Machine-learning estimates, not calculations

formula & theory & remark & work of separation [J/m²] \\
\hline
InGaAs₂ (100) (P-4m2) [zincblende (110)] with a ScF₃ (100) (Pm-3m) overlayer & surrogate r2SCAN+rVV10 & - & 0.6 \\
PtSi (011) (Pnma) with a CoPt (101) (P4/mmm) overlayer & surrogate r2SCAN+rVV10 & - & 3.08 \\
ZrS₃ (001) (P2₁/m) with an Ag₂MoO₄ (110) (Fd-3m) overlayer & surrogate r2SCAN+rVV10 & - & 0.49 \\
MnPt (110) (P4/mmm) with a Co (100) (Fm-3m) overlayer & surrogate r2SCAN+rVV10 & - & 4.12 \\
AlSb (110) (F-43m) with a NbIr (101) (P4/mmm) overlayer & surrogate r2SCAN+rVV10 & this method failed a lab check: work of separation & 2.2 \\
La(111) on Ta2O5(110) (B-type pentoxide structure) & surrogate r2SCAN+rVV10 & this method failed a lab check: a work of adhesion's change between two substrates & 2.43 \\
Pm (0001) (P6₃/mmc) with an In (101) (I4/mmm) overlayer & surrogate r2SCAN+rVV10 & - & 2.11 \\
Rb₂O (110) (Fm-3m) with an AlAs (110) (F-43m) overlayer & surrogate r2SCAN+rVV10 & - & 1.12 \\
CuSe₂ (010) (Pnnm) with a Hf₃Si₂ (110) (P4/mbm) overlayer & surrogate r2SCAN+rVV10 & - & 4.56 \\
P-3m1 MgI2(0001) on R-3m KLaTe2(0001) & surrogate r2SCAN+rVV10 & - & 0.13 \\
NiB (111) (Cmcm) with a Pt (100) (Fm-3m) overlayer & surrogate r2SCAN+rVV10 & - & 4.33 \\
I4/mmm Pt2Si(100) on P-421c Pd4Se(100) & surrogate r2SCAN+rVV10 & - & 3.47 \\
Fm-3m Ag(100) on Pm-3m LuPd(110) & surrogate r2SCAN+rVV10 & - & 2.48 \\
B₆O (10-11) (R-3m) with a Cu₃Al (100) (Pmmn) overlayer & surrogate r2SCAN+rVV10 & this method failed a lab check: work of separation & 3.09 \\
SrAl₄O₇ (001) (C2/c) with a CuInTe₂ (110) (I-42d) overlayer & surrogate r2SCAN+rVV10 & - & 1.07 \\
ScAuSn (100) (F-43m) with a ZrN (100) (Fm-3m) overlayer & surrogate r2SCAN+rVV10 & this method failed a lab check: work of separation & 1.63 \\
ThO₂ (111) (Fm-3m) with a Rh₂P (111) (Fm-3m) overlayer & surrogate r2SCAN+rVV10 & this method failed a lab check: work of separation & 1.32 \\
P63/mmc Sr(0001) on I4/mmm Bi2O2Se(103) & surrogate r2SCAN+rVV10 & this method failed a lab check: work of separation & 1.8 \\
ScPt (110) (Pm-3m) with a Fe₃Al (110) (Fm-3m) overlayer & surrogate r2SCAN+rVV10 & - & 3.16 \\
ZnGeP₂ (100) (I-42d) with a Ta₂Te₃ (20-1) (C2/m) overlayer & surrogate r2SCAN+rVV10 & this method failed a lab check: work of separation & 0.31 \\
Fm-3m Ir(110) on I4/mcm Ir3Si(110) & surrogate r2SCAN+rVV10 & - & 5.34 \\
CaAg (111) (Cmcm) with a SrAg₅ (10-10) (P6/mmm) overlayer & surrogate r2SCAN+rVV10 & - & 1.72 \\
HoAs (100) (Fm-3m) with a TiSi₂ (010) (Fddd) overlayer & surrogate r2SCAN+rVV10 & - & 1.47 \\
TaB₂ (10-12) (P6/mmm) with a VTc (100) (Pm-3m) overlayer & surrogate r2SCAN+rVV10 & - & 5.86 \\